Machine-learning estimates, not calculations

[ML-predicted HSE06] germanium, nearest-neighbor pair of a vacant Ge site and Au replacing a Ge atom: energy released by the reaction Au_Ge(-1) + v_Ge(-2) → Au_Ge–v_Ge(-3) = 1.37 eV
[estimated HSE06] monoclinic ZrO2, B_Zr-V_O complex: fixed-charge binding energy (q = 0) = 1.03 eV
[ML-HSE06] hafnon, HfSiO4, C_O-N_O pair: binding energy of the pair in charge state +3 = 4.25 eV
[ML-estimated HSE06] zinc-blende InP (F-43m), complex of substitutional Zn on the In site and a single As atom replacing P at nearest-neighbour separation: fixed-charge binding energy for As_P(0) + Zn_In(-1) + h⁺ → As_P–Zn_In(0) = 0.22 eV
[ML-estimated HSE06] wurtzite AlN, Sr substituting for Al paired with one N atom in an interstitial position at nearest-neighbour distance: binding energy at E_F = the conduction band's bottom = -0.69 eV
[ML-predicted HSE06] silicon, nearest-neighbor pair of Sn at a Si site and an Ag_Si substitution: binding energy (positive if they attract) (between neutral defects) = 0.29 eV
[estimated HSE06] alpha-Al2O3, substitutional C on the Al site with a single Sb atom replacing Al as its nearest neighbour: complex binding energy for total charge -1 = 2.16 eV
[ML-estimated HSE06] SiGe, ordered as zinc blende (the real alloy is random), Ga_Si-La_Ge complex: defect-pair binding energy for Ga_Si(-1) + La_Ge(+1) + h⁺ → Ga_Si–La_Ge(+1) = 0.79 eV
[ML-HSE06] bulk 2H-MoS2, Be_i defect next to Ge occupying one Mo site: charge-neutral pair binding energy = 3.36 eV
[ML-HSE06] rutile SnO2, In_Sn-Na_i pair: charge-conserving binding energy for In_Sn(0) + Na_i(+1) → In_Sn–Na_i(+1) = 0.24 eV
[ML-estimated HSE06] rhombohedral LaAlO3, Mo occupying one La site with substitutional Ta on the La site as its nearest neighbour: binding energy of the complex formed via Mo_La(0) + Ta_La(0) → Mo_La–Ta_La(0) = 0.73 eV
[ML-HSE06] cuprite (Cu2O), first-neighbour pair formed by a single Be atom replacing Cu and Cr at an interstitial site: binding energy with the Fermi level at mid-gap = 0.58 eV
[estimated HSE06] MgO (Fm-3m), nearest-neighbor pair of an extra, interstitial K atom and an extra, interstitial Cu atom: energy gain upon Cu_i(+3) + K_i(+1) → Cu_i–K_i(+4) = -1.01 eV
[estimated HSE06] HfO2 (Pca21), single O vacancy in the first coordination shell of interstitial Co: binding energy (positive if they attract) (between neutral defects) = 0.99 eV
[ML-HSE06] β-Si3N4, Br_N-Si_N pair: binding energy (positive if they attract) (Fermi level at the conduction band's bottom) = 0.06 eV
[ML-predicted HSE06] HfZrO4 (Pc), Hf vacancy as a nearest neighbour of Te at a site normally held by O, an ordered alloy: complex binding energy, Te_O(+4) + v_Hf(0) → Te_O–v_Hf(+4) = 7.3 eV